# Surrogate-model predictions for possibly hypothetical materials

ML-hybrid DFT (HSE06) predicts that Rb3NpSe4 (Cmmm) has an estimated E_gap of 1.03 eV. ML-G0W0 with spin-orbit coupling predicts that Mg2 O7 Ta2 (P21/c) has an estimated E_gap of 5.82 eV. ML-hybrid DFT (HSE06) gives B2 O6 V1 Zr1 (P-1) an estimated E_gap of 2.57 eV. ML-hybrid DFT (HSE06) gives Ba11 Be2 O21 Sn3 Zr1 (R-3m) an estimated E_gap of 4.62 eV. ML-hybrid DFT (HSE06) gives Al1 Te4 Th5 (Immm) an estimated E_gap of 0.00 eV. ML-hybrid DFT (HSE06) gives Ge3 S4 Zn1 (Cmcm) an estimated E_gap of 1.26 eV. ML-hybrid DFT (HSE06) predicts that Be8Ge8SbAs3P12 (C2) has an estimated E_gap of 1.32 eV. ML-hybrid DFT (HSE06) gives CaAlCl5 (C2/c) an estimated E_gap of 6.44 eV. ML-hybrid DFT (HSE06) predicts that Co8 Cr6 Ge18 Te10 Zr3 (C2/m) has an estimated E_gap of 0.00 eV. ML-hybrid DFT (HSE06) predicts that As1 Li1 O4 Zn1 (Pnma) has an estimated E_gap of 4.81 eV. ML-hybrid DFT (HSE06) gives Cd1 Co2 F8 Sn1 (Cmmm) an estimated E_gap of 3.49 eV. ML-HSE06+D3 gives Al1 Ga1 Li1 Rh1 Se4 (I-4) an estimated E_gap of 1.36 eV.